Machine-learning estimates, not calculations

estimated r2SCAN+rVV10 run on YAg(110) on a Pa(110) substrate finished: work of separation per unit area = 2.59 J/m2
estimated r2SCAN+rVV10 run on Ag(111) on a TeO2(100) substrate (remark: this method failed a lab check: work of separation) finished: work of separation per unit area = 0.5 J/m2
estimated r2SCAN+rVV10 run on TbMg(100) on a NiSb(10-11) substrate finished: work of separation per unit area = 3.25 J/m2
estimated r2SCAN+rVV10 run on RhTe(10-11) on a CoPt(101) substrate finished: work of separation per unit area = 1.95 J/m2
estimated r2SCAN+rVV10 run on MnIr(110) on a Ba3SnO(110) substrate finished: work of separation per unit area = 1.48 J/m2
estimated r2SCAN+rVV10 run on Hf3AlN(001) on a TiO2(101) [I41/amd] substrate (remark: this method failed a lab check: work of separation) finished: work of separation per unit area = 2.36 J/m2
estimated r2SCAN+rVV10 run on CoGe(110) on a La2O2S(0001) substrate (remark: this method failed a lab check: work of separation) finished: work of separation per unit area = 0.99 J/m2
estimated r2SCAN+rVV10 run on Pm-3m NbO(110) on Fd-3m PrMg2(100) finished: work of separation per unit area = 2.5 J/m2
estimated r2SCAN+rVV10 run on MgPd(111) on a Pt(110) substrate finished: work of separation per unit area = 4.19 J/m2
estimated r2SCAN+rVV10 run on AlGaN2(110) [wurtzite (10-10)] on an AgAlSe2(103) substrate finished: work of separation per unit area = 1.85 J/m2
estimated r2SCAN+rVV10 run on MgAu(110) on a CaF2(111) substrate (remark: this method failed a lab check: work of separation) finished: work of separation per unit area = 0.66 J/m2
estimated r2SCAN+rVV10 run on Na(110) on TiSi-ended Ti5Si3(10−11) (Mn5Si3 structure) (remark: this method has passed no lab check, and failed one on pairs that react) finished: interface separation energy = 1.18 J/m2